Surrogate-model predictions

1. ZrSiO4 [I41/amd], Cu_i-H_i complex: surrogate HSE06 (remark: shallow levels aren't counted) +3/+2 thermodynamic level (from VBM) 1.71 eV
2. c-Si, N occupying one Si site adjacent to the Cr_i defect: surrogate HSE06 (remark: shallow levels aren't counted) energy of the +1/0 transition above the valence band top 0.23 eV
3. wurtzite ZnO, Sb substituting for Zn and a single F atom replacing O on neighbouring sites: ML-predicted HSE06 (remark: shallow levels aren't counted) ε(+1/0) − E_V 2.48 eV
4. baddeleyite-type HfO2, complex of As substituting for Hf and the Y-on-Hf substitution at nearest-neighbour separation: ML-predicted HSE06 (remark: shallow levels aren't counted) -2/-4 level, VBM-referenced 5.07 eV
5. 2H-MoS2, Zr occupying one Mo site immediately neighbouring Sr occupying one Mo site: ML-predicted HSE06 (remark: shallow levels aren't counted) transition level above valence band (0/-1) 0.1 eV
6. β-SiC, As_Si-Na_i pair: ML-HSE06 (remark: shallow levels aren't counted) transition level above valence band (+2/0) 2.1 eV
7. wurtzite AlN, As_N substitution paired with Zr at an Al site: ML-estimated HSE06 (remark: shallow levels aren't counted) thermodynamic charge transition level (+3/+2) from the valence band 0.32 eV
8. α-quartz SiO2, interstitial Cu paired with a Cu atom at an interstitial site: ML-estimated HSE06 (remark: shallow levels aren't counted) transition level for +3/+2 relative to the VBM 0.9 eV